Estimated by a model fitted to DFT

formula	symmetry	case	theory	remark	result
3C-SiC	-	complex of substitutional Li on the C sublattice and Y replacing a Si atom	estimated HSE06	shallow levels aren't counted	location of ε(0/-1) above the valence band edge 1.48 eV
bixbyite In2O3	-	single Ca atom replacing In immediately neighbouring an extra Cr atom between lattice sites	estimated HSE06	shallow levels aren't counted	E(+3/+2) − E_VBM 0.08 eV
theta-Al2O3	-	N at an O site next to a Fe atom at an interstitial site	ML-HSE06	shallow levels aren't counted	transition level for +3/+2 relative to the VBM 0.18 eV
alpha-quartz SiO2	P3221	Na_Si-F_i pair	ML-predicted HSE06	shallow levels aren't counted	transition level above valence band (+1/0) 1.27 eV